Estimates, from a fitted model

# ML-estimated average atomic volume [Å³]; ML-estimated formation enthalpy [eV/atom]; ML-estimated highest phonon frequency [cm^-1]
NaPr2Ag3S5: 22 -1.34 313
CsPBrF3: 25 -2.36 716
Cu0.88Ag0.094Na0.006InTe2: 30 -0.32 189
EuZr2F11: 14.8 -4.04 679
K3SbGe4: 31 -0.29 265
ordered Rb0.5Li1.5S: 19.9 -1.48 407
TmMnCuO4 (space group Pnma): 11.5 -2.41 680
Eu3Ga0.8In0.2As3: 27 -1.20 226
H5PtC3BrCl: 13.8 -0.13 3250
CuF2(H2O)2(Si4H4N2): 11.7 -1.09 2605
CeAg2Te3: 29 -0.82 159
MnCuTeH6: 12.8 0.01 2130
Tl5Nb2S4Br9: 29 -0.91 396
Ru7BH9Hg2Cl4O: 13.0 -0.37 2017
Rb3Zr2As5Se18: 29 -0.64 314
Yb3Se2F4: 16.8 -3.38 324